Estimates for ideal, clean interfaces

formula, theory, remark, W_sep [J m⁻²]
YZn (100) (Pm-3m)/NiTiO3 (10-11) (R-3) interface, ML-r²SCAN+rVV10, this method failed a lab check: work of separation, 2.36
Fm-3m ScS(100) on I4/mmm Na2HgO2(001), ML-r²SCAN+rVV10, this method failed a lab check: work of separation, 1.1
Mo5Si3 (100) (I4/mcm)/V3Sb (100) (Pm-3n) interface, ML-r²SCAN+rVV10, -, 4.44
Fm-3m DyH2(111) on Pm-3m CoGa(111), ML-r²SCAN+rVV10, -, 2.89